Formula	Theory	Remark	Modulus of elasticity [GPa]
glassy Si₀.₆Nb₀.₄O₁.₇₉₇N₀.₂₆₉	ML-r²SCAN+rVV10	a learned potential made the glass	75
glassy Si₀.₅₅Al₀.₂Y₀.₁₈Mg₀.₀₇O₀.₈₁₆N₀.₆₁₆	ML-r²SCAN+rVV10	a learned potential made the glass	145
amorphous Sn60Si24W16 oxide	ML-r²SCAN+rVV10	a learned potential made the glass	84
amorphous W68B23N9	ML-r2SCAN	a learned potential made the glass; the modulus is about 15% above a fully relaxed glass's	269
glassy 38HfO₂–37ZrO₂–17GeO₂–8TiO₂ (mol%)	ML-r²SCAN+rVV10	a learned potential made the glass	127
amorphous Sn47In23Zn21Ti9 oxide	ML-r²SCAN+rVV10	a learned potential made the glass	117
glassy Ge₄S₇₉Se₁₇	ML-r²SCAN+rVV10	a learned potential made the glass	10.6
glassy 86.3ZnO–5.3Ga₂O₃–8.4SnO₂ (mol%)	ML-r²SCAN+rVV10	a learned potential made the glass	97
glassy 85.6SiO₂–11.1Al₂O₃–3.3ZnO (mol%)	ML-r²SCAN+rVV10	a learned potential made the glass	72
amorphous Sn9Se91	ML-r²SCAN+rVV10	a learned potential made the glass	12.7
glassy 51.9HfO₂–23.5Al₂O₃–24.7SiO₂ (mol%)	ML-r²SCAN+rVV10	a learned potential made the glass	130
glassy 52.2ZrO₂–36.7SiO₂–11.1Ta₂O₅ (mol%)	ML-r²SCAN+rVV10	a learned potential made the glass	95
glassy 39.5HfO₂–31.6SnO₂–13In₂O₃–15.8ZnO (mol%)	ML-r²SCAN+rVV10	a learned potential made the glass	125
glassy N₅₄P₂₅H₂₁ (density 2.138 g/cm³)	ML-r²SCAN+rVV10	a learned potential made the glass	113
glassy Y₀.₈₃Al₀.₁₇O₀.₇₃₄N₀.₅₁	ML-r²SCAN+rVV10	a learned potential made the glass	112
melt-quenched amorphous Fe₇₆Zr₉W₁₅	ML-r2SCAN	a learned potential made the glass; the modulus is about 15% above a fully relaxed glass's	142
glassy Si₀.₆₇P₀.₃₃O₁.₇₄N₀.₂₈₃	ML-r²SCAN+rVV10	a learned potential made the glass	77
glassy Si₈₃B₁₃O₄ (density 2.517 g/cm³)	ML-r²SCAN+rVV10	a learned potential made the glass	131
amorphous As36Bi33Ga31 oxide	ML-r²SCAN+rVV10	a learned potential made the glass	54
glassy Ga₂₈Se₄₂Te₃₀	ML-r²SCAN+rVV10	a learned potential made the glass	25.0
glassy 76.6MgO–10.3La₂O₃–9.1ZrO₂–4Ta₂O₅ (mol%)	ML-r²SCAN+rVV10	a learned potential made the glass	112
glassy 22.2Y₂O₃–37.9ZrO₂–31.4HfO₂–8.5Sc₂O₃ (mol%)	ML-r²SCAN+rVV10	a learned potential made the glass	132
glassy 57TiO₂–40ZrO₂–3TeO₂ (mol%)	ML-r²SCAN+rVV10	a learned potential made the glass	127
glassy 69.6HfO₂–10.5La₂O₃–19.9ZrO₂ (mol%)	ML-r²SCAN+rVV10	a learned potential made the glass	129